Estimated by a model fitted to DFT

When lanthanum incorporated on the hafnium sublattice adjacent to an interstitial fluorine atom (La_Hf–F_i) in m-HfO2 is calculated with surrogate HSE, the complex binding energy (energy cost of separating the pair) for La_Hf⁻ + F_i⁻ ⇌ (La_Hf–F_i)²⁻ is 0.43 eV.
We ran ML-HSE on magnesium incorporated on the silicon sublattice adjacent to antimony incorporated on the silicon sublattice (MgSi–SbSi) in 4H-SiC and found that its complex binding energy (energy cost of separating the pair) for Mg_Si⁰ + Sb_Si⁺ ⇌ (Mg_Si–Sb_Si)⁺ is 0.12 eV.
We ran ML-estimated HSE on gallium incorporated on the phosphorus sublattice adjacent to strontium incorporated on the indium sublattice (GaP–SrIn) in InP and found that its complex binding energy (energy cost of separating the pair) for Ga_P²⁺ + Sr_In⁻ ⇌ (Ga_P–Sr_In)⁺ is 1.08 eV.
We ran surrogate HSE on silver incorporated on the gallium sublattice adjacent to calcium incorporated on the gallium sublattice (AgGa–CaGa) in beta-Ga2O3 and found that its complex binding energy (energy cost of separating the pair) for Ag_Ga⁰ + Ca_Ga⁻ ⇌ (Ag_Ga–Ca_Ga)⁻ is 0.3 eV.
When In on Al's site next to Mo on Al's site in alpha-Al2O3 in R-3c is calculated with ML-estimated HSE, the complex binding energy (energy cost of separating the pair) for In_Al⁰ + Mo_Al⁻ ⇌ (In_Al–Mo_Al)⁻ is 0.24 eV.
We ran estimated HSE on chlorine incorporated on the oxygen sublattice adjacent to sodium incorporated on the zirconium sublattice (ClO–NaZr) in baddeleyite (ZrO2) and found that its complex binding energy (energy cost of separating the pair) for n-type limit, EF = Ec is 1.14 eV.
When boron incorporated on the gallium sublattice adjacent to beryllium incorporated on the gallium sublattice (BGa–BeGa) in GaAs is calculated with surrogate HSE, the complex binding energy (energy cost of separating the pair) for neutral defects is -0.07 eV.
We ran estimated HSE on Hf on Si's site next to interstitial Cr in beta-Si3N4 in P63/m and found that its complex binding energy (energy cost of separating the pair) for neutral defects is 0.84 eV.
When aluminum incorporated on the hafnium sublattice adjacent to the oxygen vacancy (AlHf–VO) in ZrHfO4 in Pc (atomically ordered alloy) is calculated with ML-estimated HSE, the complex binding energy (energy cost of separating the pair) for Al_Hf⁻ + V_O²⁺ ⇌ (Al_Hf–V_O)⁺ is 1.21 eV.
We ran ML-predicted HSE on Cl on N's site next to Nb on Ga's site in wurtzite GaN in P63mc and found that its complex binding energy (energy cost of separating the pair) for Cl_N²⁺ + Nb_Ga²⁺ ⇌ (Cl_N–Nb_Ga)⁴⁺ is -1.73 eV.
We ran ML-HSE on silver incorporated on the aluminum sublattice adjacent to the nitrogen vacancy (AgAl–VN) in AlN and found that its complex binding energy (energy cost of separating the pair) for EF = Ev + Eg/2 is 2.85 eV.
When indium incorporated on the germanium sublattice adjacent to antimony incorporated on the germanium sublattice (InGe–SbGe) in tetragonal GeO2 is calculated with ML-HSE, the complex binding energy (energy cost of separating the pair) for neutral defects is 3.84 eV.
When Al on Si's site next to interstitial K in diamond cubic Si in Fd-3m is calculated with surrogate HSE, the complex binding energy (energy cost of separating the pair) for Al_Si⁻ + K_i⁺ ⇌ (Al_Si–K_i)⁰ is 0.58 eV.
We ran estimated HSE on fluorine incorporated on the oxygen sublattice adjacent to gallium incorporated on the copper sublattice (FO–GaCu) in cuprite Cu2O and found that its complex binding energy (energy cost of separating the pair) for EF = Ev + Eg/2 is 1.49 eV.
We ran ML-predicted HSE on substitutional phosphorus adjacent to an interstitial manganese atom (P_C–Mn_i) in cubic diamond (C) and found that its complex binding energy (energy cost of separating the pair) for P_C⁺ + Mn_i⁰ ⇌ (P_C–Mn_i)⁺ is 0.77 eV.
We ran ML-estimated HSE on carbon incorporated on the oxygen sublattice adjacent to calcium incorporated on the silicon sublattice (CO–CaSi) in low quartz (SiO2) and found that its complex binding energy (energy cost of separating the pair) for C_O²⁻ + Ca_Si²⁻ ⇌ (C_O–Ca_Si)⁴⁻ is -2.77 eV.
We ran surrogate HSE on carbon incorporated on the nitrogen sublattice adjacent to magnesium incorporated on the boron sublattice (CN–MgB) in hexagonal BN and found that its complex binding energy (energy cost of separating the pair) for EF = Ev + Eg/2 is -0.02 eV.
We ran ML-estimated HSE on lithium incorporated on the tungsten sublattice adjacent to nitrogen incorporated on the selenium sublattice (LiW–NSe) in 2H-WSe2 in P6_3/mmc and found that its complex binding energy (energy cost of separating the pair) for p-type limit, EF = Ev is 0.61 eV.
We ran surrogate HSE on phosphorus incorporated on the zinc sublattice adjacent to an interstitial copper atom (P_Zn–Cu_i) in ZnO and found that its complex binding energy (energy cost of separating the pair) for P_Zn³⁺ + Cu_i⁺ ⇌ (P_Zn–Cu_i)⁴⁺ is -1.23 eV.